Estimated by a model fitted to DFT

hafnon, HfSiO4, Te_O–V_O pair carrying total charge -2
functional: ML-predicted HSE06
long-range migration barrier: 4.66 eV

HfO2 in Pca21, nearest-neighbour configuration of substitutional Mo on the Hf site and the Ti-on-Hf substitution
functional: estimated HSE06
binding energy for Mo_Hf(+2) + Ti_Hf(0) → Mo_Hf–Ti_Hf(+2): 0.25 eV

α-quartz SiO2, 1NN complex of C at a site normally held by Si with a single C interstitial
functional: estimated HSE06
binding energy (positive if they attract) (C_Si(0) + C_i(0) → C_Si–C_i(0)): 2.35 eV

4H-SiC in P63mc, nearest-neighbour configuration of a single Be interstitial and the Mg_Si substitutional defect
functional: ML-predicted HSE06
binding energy (positive if they attract) (between neutral defects): 5.38 eV